# Predictions of a model fitted to DFT for possibly hypothetical materials

When AgGa$_{2}$La$_{2}$ in P4/mbm is calculated with ML-DFT-r2SCAN, the minimum unscreened ħω_p over polarizations is 2.8 eV.
We ran ML-DFT-r2SCAN on Ni$_{3}$Sn$_{4}$ in C2/m and found that its θ$_{D}$ (from mean phonon frequency) is 277 K.